Approximate values: calculated results with some random noise added.

The entry for Sn_Si in the film at the a-Ti0.50Si0.50/Si interface (sample 11, site 1, neighbors: 6 Ti, 2 Si) records the approximate r2SCAN (VASP, relaxed) electron barrier height shift as 0.07 eV.
The approximate HSE06 + spin-orbit coupling data give the electron barrier height shift for P substituting for Si in atomic layer 2 of the interface between amorphous Co0.50Si0.50 and Si (site 2, coordinated by 1 Co and 4 Si, sample 1) as -0.14 eV.
If you need the (2-/4-) defect level below the bottom of the conduction band for the (Sn_Hf + Sn_Hf) complex in m-HfO2 (remark: some electrons of Sn_Hf–Sn_Hf(-4) may be the host's own; the host may rearrange around Sn_Hf–Sn_Hf(-4)), approximate HSE06 gives about 0.6 eV.
If approximate HSE06 is used for bromine diffusing interstitially in InGaAs2 (P-4m2, ordered zinc-blende, q = -1), the resulting migration energy in the (0 0 1) plane is about 1.0 eV.
